# Neural-network predictions for materials that may not exist

ML-HSE06, on the structure from r2SCAN+U run on AgFeF4 [P21/m] finished: electronic permittivity = 2.69
ML-r²SCAN run on Sc₂O₃ [Pbca], V_Sc× defect, Sc-rich conditions finished: formation energy = 13.36 eV
ML-GGA-PBEsol run on Ba6MgFe3F8 [P4/mmm] finished: formation energy = -2.42 eV/atom
ML-r2SCAN+rVV10 run on CuCdAlS3 [Cc], (010) surface finished: ionization potential = 5.41 eV
ML-r2SCAN+rVV10 run on P₂Se₃ [P2₁/m], (201) face, from the bulk band edges finished: ionization potential = 5.24 eV
ML-DD-RSH-CAM run on ordered CaMgGe₀.₅Si₀.₅ [P4mm], Pm_Ge defect (remark: further charges may be stable; 4f levels left out) finished: transition level above valence band (0/-1) = 0.25 eV
ML-r²SCAN run on TmIn₃GePd₁₅ [P4/mmm] (remark: 4f levels left out) finished: predicted band gap = 0.00 eV
ML-r²SCAN run on MgTi₆Ru₇ [R3̄] finished: bulk modulus = 217 GPa
ML-HSE06+SOC run on In₀.₀₆₂₅Ga₀.₉₃₇₅As₀.₅P₀.₅/In₀.₁₈₇₅Al₀.₆₈₇₅Ga₀.₁₂₅As heterojunction, coherently strained to (110)-oriented GaAs (remark: this method failed a lab check) finished: hole barrier from the first layer into the second = 0.10 eV
ML-r²SCAN run on Ba₂VO₃(PO₄) [Cm] finished: electronic permittivity = 2.96
ML-HSE run on C₄H₄ICsN₂O₃ [P2₁/c] finished: predicted band gap = 4.20 eV
ML-r2SCAN+rVV10 run on Fm-3m TaN(100) on R-3c Ga2O3(01-12) (remark: this method failed a lab check) finished: work of separation = 2.42 J/m²
ML-r²SCAN run on amorphous FeHfTaB (atomic ratio Fe:Hf:Ta:B = 68:7:6:19) (remark: a learned potential made the glass) finished: density = 9.09 g/cm³
ML-r2SCAN+rVV10 run on amorphous La81Fe19 oxynitride with 12% N (remark: a learned potential made the glass) finished: formation energy = -3.15 eV/atom
ML-r2SCAN+rVV10 run on Sb₂Te₃ monolayer in contact with Co(101̄0) finished: unrelaxed work of separation = 2.26 J/m²
ML-HSEsol run on BeCd3In2As2S4 [P1] finished: predicted band gap = 1.57 eV